{"formula": "Ag2BeSnTe4", "sg": "I-4, No. 82", "xc": "ML-r2SCAN+rVV10", "shear-wave speed c_s [km s⁻¹]": 1.7}
{"formula": "LaAu3S3", "sg": "P2/c, No. 13", "xc": "ML-r2SCAN+rVV10", "shear-wave speed c_s [km s⁻¹]": 1.3}
{"formula": "Rb6MgS4", "sg": "P6_3mc, No. 186", "xc": "ML-r2SCAN+rVV10", "shear-wave speed c_s [km s⁻¹]": 1.8}
{"formula": "KBa8Bi3Cl2O13", "sg": "P-1, No. 2", "xc": "ML-r2SCAN meta-GGA", "shear-wave speed c_s [km s⁻¹]": 2.0}